Surrogate-model predictions for possibly hypothetical materials (not simulated directly)

At the ML-DFT (r2SCAN) level, Cu2HgGeS4 [Pmn21] shows a static relative permittivity of 14.0.

According to ML-DFT (r2SCAN), (Th,In)O_x-inserted amorphous SiO2/HfO2 (inserted cations: 75% Th, 25% In) (remark: a learned potential made the glass; this method failed a lab check; the HfO2 is largely crystalline) has a ΔVt of -0.303 V.